These calculated values have been blurred a little, so none is exact.

Within the approximate r2SCAN+rVV10 with HSE06 band edges approximation, the conduction band step from HfS2 to LaOCl for monolayer LaOCl stacked on monolayer HfS2 takes the value about 2.13 eV.
Using approximate r2SCAN+rVV10 with HSE06 band edges, we find that the conduction band step from HfZrO4 to ZrO2 for orthorhombic ZrO2(100) on monoclinic HfZrO4(001) [ferroelectric hafnia (100)] is about -0.8 eV.
In the approximate r²SCAN description of migration of the In interstitial in zircon-type O4SiZr (3+ charge state), the migration energy along [0 0 1] is about 0.22 eV.
For a Na-for-Zn substitution adjacent to a Zn vacancy defect (Na(Zn)–Vac(Zn)) in B4 OZn (remark: a level of Na_Zn may be missing), the approximate PBE0 pairing energy (positive means attraction) for Na(Zn)′ + Vac(Zn)′′ → (Na(Zn)–Vac(Zn))′′′ is about -0.63 eV.
This section concerns substitutional Sb on Ge or Si sites at the Ge/Si0.25Ge0.75(001) interface (1.59·10¹⁴ at./cm²) (remark: the alloy is an ordered stand-in), whose segregation energy E_seg from the Si0.25Ge0.75 interior in approximate HSE is about 0.02 eV.
Modelling a P-for-Si substitution adjacent to a S-for-O substitution (P(Si)–S(O)) in quartz (O2Si) (#154) with approximate HSE, one finds that the pairing energy (positive means attraction) for neutral defects is about 0.89 eV.
Going by approximate HSE, the (+/−) transition level above the valence band for a N-for-P substitution adjacent to a Te-for-P substitution (N(P)–Te(P)) in zinc-blende GaP (#216) (remark: the host may rearrange around N_P–Te_P(-1)) should be about 1.38 eV.
The ΔEm for 3D migration for Zn migration by the interstitial mechanism in BN (F-43m, zinc-blende, charge 0) (remark: At the highest saddle the closed shell isn't the lowest electronic state), according to approximate HSE, is 4.1 eV.
For the (2+/+) double donor level above the valence band for a F-for-O substitution adjacent to an O self-interstitial (F(O)–O(i)) in corundum (Al2O3) (remark: the host may rearrange around F_O–O_i(+2); the host may rearrange around F_O–O_i(+1)), the approximate HSE value is about 0.85 eV.
